Surrogate-model predictions

Calculations on a cubic BaNbO3(100)/D0a Cu3Al(021) stack with ML-r2SCAN+rVV10 yield an interfacial work of separation of 1.81 J m⁻². Calculations on P63/mmc Sc2O2S(0001) on R-3 Ba2BiSbO6(0001) with ML-r2SCAN+rVV10 yield an interfacial work of separation of 0.61 J m⁻². With ML-r2SCAN+rVV10, we obtain for a rock-salt NbN(100)/hexagonal Nb4AlC3(0001) stack an interfacial work of separation of 3.05 J m⁻². With ML-r2SCAN+rVV10, we obtain for a monoclinic Ni3Sn4(001)/NaCl-type PaAs(100) stack an interfacial work of separation of 1.9 J m⁻². Calculations on an orthorhombic SiSe2(110)/tetragonal AgLaOS(001) stack with ML-r2SCAN+rVV10 yield an interfacial work of separation of 0.52 J m⁻². Calculations on a tetragonal Ti5Si4(001)/tetragonal Mn2Au(001) stack with ML-r2SCAN+rVV10 yield an interfacial work of separation of 3.43 J m⁻². Calculations on a cubic Na2Se(110)/orthorhombic Ca2SnO4(101) stack with ML-r2SCAN+rVV10 yield an interfacial work of separation of 0.85 J m⁻². With ML-r2SCAN+rVV10, we obtain for an orthorhombic CuTe(001)/orthorhombic RbO(011) stack (remark: this method failed a lab check: work of separation) an interfacial work of separation of 0.3 J m⁻². With ML-r2SCAN+rVV10, we obtain for a monoclinic Pt6Si5(001)/tetragonal LaOF(101) stack (remark: this method failed a lab check: work of separation) an interfacial work of separation of 1.33 J m⁻². Calculations on a B2 NdZn(100)/body-centered cubic V(100) stack with ML-r2SCAN+rVV10 yield an interfacial work of separation of 3.24 J m⁻². With ML-r2SCAN+rVV10, we obtain for Pm-3m CsPbCl3(100) on P-43m Cu3TaSe4(100) an interfacial work of separation of 0.57 J m⁻². With ML-r2SCAN+rVV10, we obtain for a rhombohedral PtTe(0001)/monoclinic HfTe3(001) stack an interfacial work of separation of 0.38 J m⁻².